Calculated results with some random noise added

Formula & Symmetry & System & Theory & Remark & Result \\
\hline
hexagonal La2O3 & P-3m1 & nearest-neighbor pair of an extra, interstitial O atom and F replacing an O atom & approximate HSE06 & the host may rearrange around F_O–O_i(+1); F_O–O_i(-1) has rearranged away from the named sites & ε(+1/-1) referenced to the valence band edge 1.16 eV \\
monoclinic HfO2 & P21/c & complex of fluorine replacing an oxygen atom and a hydrogen interstitial & approximate HSE06 & - & thermodynamic +2/0 level above the valence band 3.48 eV \\
4H-SiC & - & B at a C site beside an Al_Si substitution & approximate HSE06 & - & +4/0 ionization level above the VBM 0.11 eV \\
HfZrO4 & Pc & Ga on the Hf sublattice next to the O vacancy, an ordered alloy & approximate HSE06 & - & ε(+1/-1) − E_V 4.35 eV \\
diamond cubic Si & Fd-3m & C on Si's site next to interstitial H & approximate HSE06 & - & position of the +1/0 level above the VBM 0.02 eV \\